KPb(Ge₂O₄)F in P2₁/c by ML-r2SCAN+rVV10 -> vibrational Helmholtz free energy at 50 K 52.6 meV/atom
Cs₂Ni₃S₄ in P6₃/mmc by ML-r2SCAN+rVV10 -> vibrational Helmholtz free energy at 50 K 36.5 meV/atom
AgInTeS in R3m by ML-r2SCAN+rVV10 -> vibrational Helmholtz free energy at 50 K 21.4 meV/atom
BaBeO₂ in I4̄2d by ML-r²SCAN -> vibrational Helmholtz free energy at 50 K 70.3 meV/atom
ZnIr₃Si₇ in R3̄c by ML-r²SCAN -> vibrational Helmholtz free energy at 50 K 45.7 meV/atom
NbNiOs in Cmcm by ML-r²SCAN -> vibrational Helmholtz free energy at 50 K 31.4 meV/atom
Fe₂GeTe₃ in Imm2 by ML-r2SCAN+rVV10 -> vibrational Helmholtz free energy at 50 K 24.5 meV/atom
Ba2CdTaO6 in R-3 by ML-r²SCAN -> vibrational Helmholtz free energy at 50 K 45.3 meV/atom
CuRh(PO₄)₂ in P1̄ by ML-r²SCAN -> vibrational Helmholtz free energy at 50 K 89.3 meV/atom
CsGdTe₄ in P4/nbm by ML-r2SCAN+rVV10 -> vibrational Helmholtz free energy at 50 K 14.5 meV/atom
Hf₃Si₃B₄Mo₂ in Cm by ML-r²SCAN -> vibrational Helmholtz free energy at 50 K 64.2 meV/atom
Ni₃WO₆ in R3 by ML-r2SCAN+U -> vibrational Helmholtz free energy at 50 K 67.4 meV/atom
Ba₃Ge₉B₃₆C in R3m by ML-r²SCAN -> vibrational Helmholtz free energy at 50 K 104.0 meV/atom
Ca₃Al₄O₉ in P2₁2₁2₁ by ML-r²SCAN -> vibrational Helmholtz free energy at 50 K 78.6 meV/atom
BaTi₄O₉ in P3̄m1 by ML-r²SCAN -> vibrational Helmholtz free energy at 50 K 68.2 meV/atom
BeAgSe₂ in C2/m by ML-r²SCAN -> vibrational Helmholtz free energy at 50 K 35.1 meV/atom
Si₂₇Ge₂N₃ in P4̄3m by ML-r²SCAN -> vibrational Helmholtz free energy at 50 K 64.0 meV/atom
CdCuO₂ in Pna2₁ by ML-r²SCAN -> vibrational Helmholtz free energy at 50 K 52.2 meV/atom
GdNi₃O₆ in P2₁/c by ML-r²SCAN -> vibrational Helmholtz free energy at 50 K 68.1 meV/atom
CuCr2TiO6 in R3 by ML-r2SCAN+U -> vibrational Helmholtz free energy at 50 K 71.5 meV/atom
CaCd₂As₂ in P3̄m1 by ML-r²SCAN -> vibrational Helmholtz free energy at 50 K 22.5 meV/atom
K₂S₂ in P6̄2m by ML-r2SCAN+rVV10 -> vibrational Helmholtz free energy at 50 K 27.7 meV/atom
H₂Si₂O₃ in Ccc2 by ML-r²SCAN -> vibrational Helmholtz free energy at 50 K 140.8 meV/atom
GaCr(BF₄)F₂ in P1 by ML-r2SCAN+U -> vibrational Helmholtz free energy at 50 K 63.4 meV/atom
Fe2SnO4F2 in Pnma by ML-r²SCAN -> vibrational Helmholtz free energy at 50 K 63.9 meV/atom
Mg₃O₂S in Immm by ML-r2SCAN+rVV10 -> vibrational Helmholtz free energy at 50 K 62.3 meV/atom
Sr7CaSn8F32 in C2/m by ML-r²SCAN -> vibrational Helmholtz free energy at 50 K 38.5 meV/atom
ZrAuN in R3 by ML-r²SCAN -> vibrational Helmholtz free energy at 50 K 45.4 meV/atom
PrBi₂O₄Cl in P4/mmm by ML-r²SCAN -> vibrational Helmholtz free energy at 50 K 45.5 meV/atom
CaZnGe2As4 in I-4 by ML-r²SCAN -> vibrational Helmholtz free energy at 50 K 29.2 meV/atom
GeC₃SeH₄Cl₂ in P1̄ by ML-r2SCAN+rVV10 -> vibrational Helmholtz free energy at 50 K 160.0 meV/atom
Y₃Si₆N₁₁ in P4bm by ML-r²SCAN -> vibrational Helmholtz free energy at 50 K 98.2 meV/atom